Estimated by a model fitted to DFT

At the surrogate r²SCAN+rVV10 level, V2AlC(10-10) grown on KSnAs(10-10) (remark: this method failed a lab check: work of separation) shows an ideal work of separation (W_sep) of 1.33 J/m2.